# Neural-network predictions for materials that may not exist

Compound & Space group & Case & Theory & Lattice thermal conductivity in 100 nm grains [W/(m K)] \\
\hline
Y$_{2}$GeSe$_{4}$ & C2/m & evaluated at temperature T = 300 K & ML-r²SCAN+rVV10 & 0.82 \\
pyrochlore neodymium dititanate & - & evaluated at temperature T = 300 K & ML-r2SCAN meta-GGA & 1.62 \\
Sr3Ca3Ga6Si4Sb2O28 & P321 & at 300 K & ML-r2SCAN meta-GGA & 1.19 \\
ZrSiTeS$_{3}$ & Pmn2$_{1}$ & evaluated at temperature T = 300 K & ML-r²SCAN+rVV10 & 2.71 \\
Ba6PtHf5O18 & R-3m & at 300 K & ML-r2SCAN meta-GGA & 2.99 \\
Rb3Nb2Ag3O11 & Cmcm & at 300 K & ML-r2SCAN meta-GGA & 1.45 \\
Cs2Nd2SeS3 & P-3 & at 300 K & ML-r²SCAN+rVV10 & 1.67 \\
Na$_{2}$MgSnS$_{4}$ & Pmn2$_{1}$ & evaluated at temperature T = 300 K & ML-r2SCAN meta-GGA & 1.89 \\
Cs$_{5}$ReO$_{6}$ & C2/m & evaluated at temperature T = 300 K & ML-r2SCAN meta-GGA & 0.73 \\
Sr$_{3}$Te$_{2}$S & I4/mmm & evaluated at temperature T = 300 K & ML-r²SCAN+rVV10 & 2.58 \\
KDyO2 & C2/c & at 300 K & ML-r2SCAN meta-GGA & 3.78 \\
Zr$_{2}$O$_{5}$ & Pmmn & evaluated at temperature T = 300 K & ML-r²SCAN+U+rVV10 & 6.4 \\